Machine-learning estimates, not calculations

Im-3m Ta(111) on I-4 InPS4(100) | ML-estimated r2SCAN+rVV10 (remark: this method failed a lab check: work of separation) | ideal work of separation 3.26 J m-2
Fm-3m PbSe(111) on Fm-3m KCl(100) | ML-estimated r2SCAN+rVV10 | ideal work of separation 0.19 J m-2